Values estimated by a neural network for known or invented materials (not simulated directly).

At the ML-r2SCAN+rVV10 with HSE06 band edges level, cubic ScF3(110) on a tetragonal ZnSiAs2(110) substrate shows a band offset VBM(ScF3) − VBM(ZnSiAs2) of -6.22 eV.
At the ML-r2SCAN+rVV10 with HSE06 band edges level, orthorhombic K2Se3(110) on a hexagonal CdS(11-20) substrate shows a band offset VBM(K2Se3) − VBM(CdS) of 0.85 eV.
According to ML-r2SCAN+rVV10 with HSE06 band edges, rhombohedral NaInS2(10-14) on a tetragonal Ba3SiO5(112) substrate, lattice match 2 has a band offset VBM(NaInS2) − VBM(Ba3SiO5) of -0.74 eV.
According to ML-r2SCAN+rVV10 with HSE06 band edges, cubic BeS(110) on a tetragonal K2HgO2(001) substrate has a band offset VBM(BeS) − VBM(K2HgO2) of -2.67 eV.
According to ML-r2SCAN+rVV10 with HSE06 band edges, cubic CdF2(110) on a cubic BeSe(110) substrate has a band offset VBM(CdF2) − VBM(BeSe) of -4.28 eV.
According to ML-r2SCAN+rVV10 with HSE06 band edges, loellingite FeAs2(010) on a cubic Ge(110) substrate, lattice match 2 has a band offset VBM(FeAs2) − VBM(Ge) of -1.08 eV.
At the ML-r2SCAN+rVV10 with HSE06 band edges level, P-3m1 HfS2(0001) on Pm-3m BaSnO3(100) shows a band offset VBM(HfS2) − VBM(BaSnO3) of -0.30 eV.
According to ML-r2SCAN+rVV10 with HSE06 band edges, cubic PbS(100) on a scheelite-type ZrGeO4(112) substrate has a band offset VBM(PbS) − VBM(ZrGeO4) of 3.22 eV.
According to ML-r2SCAN+rVV10 with HSE06 band edges, hexagonal perovskite Ba5Ta4O15(0001) on a hexagonal ZnO(0001)B substrate, lattice match 2 has a band offset VBM(Ba5Ta4O15) − VBM(ZnO) of -1.14 eV.
At the ML-r2SCAN+rVV10 with HSE06 band edges level, enargite Cu3AsS4(110) on a cubic Si(110) substrate, lattice match 3 shows a band offset VBM(Cu3AsS4) − VBM(Si) of 0.10 eV.
According to ML-r2SCAN+rVV10 with HSE06 band edges, tetragonal NbO2(100) on a hexagonal GaN(10-10) substrate has a band offset VBM(NbO2) − VBM(GaN) of 1.37 eV.
At the ML-r2SCAN+rVV10 with HSE06 band edges level, cubic KCl(100) on a zircon-type NbBO4(110) substrate shows a band offset VBM(KCl) − VBM(NbBO4) of 1.25 eV.
At the ML-r2SCAN+rVV10 with HSE06 band edges level, tetragonal BaCu2O2(001) on a tetragonal Ba2ZnN2(001) substrate shows a band offset VBM(BaCu2O2) − VBM(Ba2ZnN2) of -1.04 eV.
According to ML-r2SCAN+rVV10 with HSE06 band edges, cubic Y2Ti2O7(100) on a hexagonal MoSe2(0001) substrate, lattice match 2 has a band offset VBM(Y2Ti2O7) − VBM(MoSe2) of -1.69 eV.
At the ML-r2SCAN+rVV10 with HSE06 band edges level, I4/mmm La2O2Te(103) on P-3m1 MgO2H2(0001) shows a band offset VBM(La2O2Te) − VBM(MgO2H2) of 3.10 eV.
At the ML-r2SCAN+rVV10 with HSE06 band edges level, cubic Lu2O3(100) on a rhombohedral MnTiO3(01-12) substrate shows a band offset VBM(Lu2O3) − VBM(MnTiO3) of -1.11 eV.
At the ML-r2SCAN+rVV10 with HSE06 band edges level, Fm-3m Li2Se(110) on R-3m Ba3V2O8(01-12), fit 2 shows a band offset VBM(Li2Se) − VBM(Ba3V2O8) of 2.62 eV.
According to ML-r2SCAN+rVV10 with HSE06 band edges, rhombohedral CsICl2(01-12) on a chalcopyrite CaGeN2(001) substrate has a band offset VBM(CsICl2) − VBM(CaGeN2) of -0.47 eV.
At the ML-r2SCAN+rVV10 with HSE06 band edges level, Pm-3m KTaO3(110) on Fm-3m Rb2O(110), fit 4 shows a band offset VBM(KTaO3) − VBM(Rb2O) of -2.78 eV.
According to ML-r2SCAN+rVV10 with HSE06 band edges, tetragonal Ba4As2O(001) on a cubic BaF2(111) substrate has a band offset VBM(Ba4As2O) − VBM(BaF2) of 5.89 eV.
At the ML-r2SCAN+rVV10 with HSE06 band edges level, cubic LiCl(100) on a tetragonal BaHI(001) substrate shows a band offset VBM(LiCl) − VBM(BaHI) of -1.95 eV.
At the ML-r2SCAN+rVV10 with HSE06 band edges level, R3m InSe(0001) on P42/mnm SnO2(100), fit 2 shows a band offset VBM(InSe) − VBM(SnO2) of 3.06 eV.
According to ML-r2SCAN+rVV10 with HSE06 band edges, tetragonal MgF2(100) on an orthorhombic CaZrO3(001) substrate has a band offset VBM(MgF2) − VBM(CaZrO3) of -2.73 eV.
At the ML-r2SCAN+rVV10 with HSE06 band edges level, cubic C(100) on a tetragonal CuBSe2(101) substrate shows a band offset VBM(C) − VBM(CuBSe2) of -0.80 eV.